Learned estimates of DFT results:

Task: estimate the ML-DFT-r2SCAN result for Ca2PdAu3Sn4 (P-4m2).
Answer: lowest bulk plasmon energy 12.0 eV

Q: What does ML-DFT-r2SCAN give for VTa5Nb4 (P4/mmm)?
A: The lowest bulk plasmon energy is 16.4 eV.

Q: What does ML-DFT-r2SCAN give for La5Sm10Ga6As4Pd4 (I4/mmm)?
A: The lowest bulk plasmon energy is 12.8 eV.

Q: What does ML-DFT-r2SCAN give for Rh4Ir2SbSi (P3m1)?
A: The lowest bulk plasmon energy is 21.0 eV.

Q: What does ML-DFT-r2SCAN give for Rh2Ta2V (C2/m)?
A: The lowest bulk plasmon energy is 13.6 eV.

Q: What does ML-DFT-r2SCAN give for Sr2Mg6Cu (C2/m)?
A: The lowest bulk plasmon energy is 9.9 eV.

Task: estimate the ML-DFT-r2SCAN result for Sc3NHg2 (C2/m).
Answer: lowest bulk plasmon energy 12.1 eV

Q: What does ML-DFT-r2SCAN give for SrLaRu2As2 (P-3m1)?
A: The lowest bulk plasmon energy is 14.4 eV.

Task: estimate the ML-DFT-r2SCAN result for Sr3Pd2Cu9 (Immm).
Answer: lowest bulk plasmon energy 8.1 eV

Task: estimate the ML-DFT-r2SCAN result for Ca3ZnCr2SiIr2 (C2/m).
Answer: lowest bulk plasmon energy 13.5 eV

Q: What does ML-DFT-r2SCAN give for Ca14FeGe7P7Ru7N2 (P3m1)?
A: The lowest bulk plasmon energy is 15.7 eV.

Task: estimate the ML-DFT-r2SCAN result for Sr4MgCu (F-43m).
Answer: lowest bulk plasmon energy 7.6 eV